However they are worded, all statements below give machine-learned estimates of the named method's results, not calculations or measurements. Some random noise has been added.

The short answer is that the surrogate HSE06 binding energy (cost of moving the two defects far apart, all species neutral) for bulk 2H-WS2 containing Li substituting for W and C on the S sublattice as nearest neighbours is 1.2 eV.
With exchange and correlation described by surrogate HSE06, the pair binding strength (energy by which the neutral pair lies below its separate neutral constituents) for Cl substituting for As immediately neighbouring the Al_i defect in zinc-blende BAs is about 1.3 eV.
Surrogate HSE06 predicts the defect-pair binding energy (all species neutral, positive for attraction) for a pair of adjacent defects in bulk 2H-MoS2 comprising substitutional Sc on the Mo site and a single C interstitial to be 0.9 eV.
For an extra Na atom between lattice sites immediately neighbouring an interstitial Na atom in BN (P63/mmc), the defect-pair binding energy (all species neutral, positive for attraction) at the surrogate HSE06 level of theory is 1.34 eV.
Our surrogate HSE06 estimate of the defect binding energy (pair and separate parts all uncharged, positive means bound) for one Y atom in place of a host In atom adjacent to a single As vacancy in In0.5Ga0.5As, with In and Ga in alternate (001) planes (the real alloy is mostly random) is 0.5 eV.
In the surrogate HSE06 description of one Sc atom in place of a host Ce atom directly beside one Cu atom in place of a host Ce atom in CeO2, the neutral complex binding energy is about 0.0 eV.
Applied to the nearest-neighbour configuration of an empty C lattice site and As substituting for Si in 4H-SiC, surrogate HSE06 gives the neutral binding energy (referenced to the two isolated neutral defects, positive if pairing is favoured) as about 1.9 eV.
If surrogate HSE06 is used for one Ti atom in place of a host Sn atom paired with one Pt atom in an interstitial position at nearest-neighbour distance in SnO (P4/nmm), the resulting defect binding energy (pair and separate parts all uncharged, positive means bound) is 1.2 eV.
Going by surrogate HSE06, the pairing energy (isolated neutral defects minus neutral pair, positive if bound) for interstitial Nb and the Mn_i defect on neighbouring sites in C should be about 4.9 eV.
